Crystal & Symmetry & Theory & Result \\
\hline
film of In(101) on rutile-type SnO₂(101) & - & ML-r²SCAN+rVV10 & interface spacing 1.92 angstrom \\
LaScTc₂Ru₄ & #8 & ML-r²SCAN & interband imaginary permittivity ε″ at 1 eV 54.0 \\